{"formula": "SrAl6Cd3Ga2Si3P14", "sg": "I-42m", "case": "(110) surface, from the bulk band edges", "xc": "ML-r²SCAN", "ionisation energy [eV]": 5.00}
{"formula": "EuAl3Zn33Pb3(100) surface", "sg": "Im-3m, no. 229", "xc": "ML-GGA-PBEsol", "surface energy γ [J m⁻²]": 0.86}
{"formula": "Ba2Sr3Mg3", "sg": "Immm, no. 71", "xc": "ML-r²SCAN", "ħω_p [eV]": 2.62}
{"formula": "Ca2Ga3CuSe4S3", "sg": "I-42m, no. 121", "xc": "ML-HSE06+D3", "remark": "without LO-TO splitting", "maximum zone-center phonon frequency (no LO-TO splitting) [1/cm]": 363}
{"formula": "CsPbSb", "sg": "P63mc", "case": "(11-20) surface, from the bulk band edges", "xc": "ML-HSE", "ionisation energy [eV]": 3.14}
{"formula": "Sc2Si9C9O4", "sg": "P3m1, no. 156", "xc": "ML-r²SCAN", "static k value": 11.7}
{"formula": "AlN(000-1) with a HfPd3 overlayer", "xc": "ML-r²SCAN", "interfacial energy γ [J m⁻²]": 2.15}
{"formula": "Zr6WTe2(0001) surface", "sg": "P-62m, no. 189", "xc": "ML-r²SCAN", "E_vac − E_F [eV]": 3.42}
{"formula": "zinc tantalate(103) surface", "sg": "P42/mnm, no. 136", "xc": "ML-r2SCAN+rVV10", "ionisation energy [eV]": 7.64}
{"formula": "Pt3In on GaAs(110)", "xc": "ML-r2SCAN with HSE06 band edges", "remark": "this method failed a lab check", "E_c − E_F at the interface [eV]": 0.71}
{"formula": "LaPd2(311) surface", "sg": "Fd-3m, no. 227", "xc": "ML-r²SCAN", "surface energy γ [J m⁻²]": 1.15}
{"formula": "CuCaTe2(114) surface", "sg": "I-42d, no. 122", "xc": "ML-r²SCAN", "surface energy γ [J m⁻²]": 0.29}